Estimates, from a fitted model

For each compound: ML-estimated highest phonon frequency [cm⁻¹]; ML-estimated thermal conductivity [W/(m K)]; ML-estimated Debye characteristic temperature [K]; ML-estimated energy of formation [eV per atom]; ML-estimated bulk modulus [GPa]
CuC2N2: 2398, 2.29, 220, 0.38, 26.7
SbH4C4O6F: 3085, 1.27, 260, -0.8, 14.3
YbRu2Si2: 431, 17.4, 310, -0.8, 152
samarium manganese zinc oxide Sm2MnZnO6: 649, 2.21, 420, -2.9, 174
silver cesium bismuth fluoride Ag0.175Cs0.175Bi0.55F2: 482, 0.54, 220, -2.3, 47.7
silver carbide AgC6: 1947, 66, 430, 0.36, 100
CsPdC2: 2145, 3.91, 180, 0.10, 29.8
Sr3PCl3: 234, 2.10, 280, -2.3, 35.1
La5Si2C2: 490, 1.63, 250, -0.57, 64
calcium titanium oxide Ca3Ti2O7: 789, 2.46, 610, -3.4, 155
zinc cobalt fluoride ZnCoF4: 537, 3.07, 420, -2.5, 102
iron titanium oxide Fe2.5Ti0.5O4: 695, 3.70, 510, -2.0, 166
silver cobalt nitride AgCoN3: 1176, 8.7, 300, 0.42, 81
potassium nitride KN10: 2182, 2.16, 260, 0.37, 15.4
Cd2SbO4F: 755, 2.90, 340, -1.7, 119
barium lutetium chloride Ba3LuCl9: 247, 0.84, 210, -2.9, 32.8
gallium silicide GaSi3: 456, 27.2, 450, 0.02, 81
iron tin nitride Fe2.91Sn1.09N0.95 (#140): 585, 6.5, 340, -0.10, 158
Dy6Pb2Se3O8: 535, 1.79, 280, -2.9, 99
RbAlNCl: 819, 2.46, 300, -1.6, 44.2
Ca2CuS2Cl2: 383, 1.65, 290, -1.9, 47.5
ScAsS4: 452, 2.66, 260, -0.9, 27.0
CN3: 2580, 7.8, 290, 0.59, 12.5
praseodymium silicide PrSi3: 382, 16.8, 400, -0.50, 83
CaCl0.8Br0.2F: 374, 2.02, 340, -3.5, 53
sodium potassium bismuth chloride NaK2BiCl6: 264, 0.59, 190, -1.7, 18.6
RbGd(MoO4)2: 934, 2.42, 280, -2.5, 51
intermetallic Sn4Lu2Tc3: 247, 3.71, 270, -0.36, 118
rubidium europium fluoride RbEuF4: 407, 2.41, 260, -3.8, 47.5
Mg4VGe2N7: 856, 7.0, 650, -0.9, 143
potassium cerium palladium sulfide K3Ce3PdS8: 344, 1.45, 230, -1.8, 40.5
Cr2H5I6NO19: 1912, 1.19, 260, -0.75, 32.3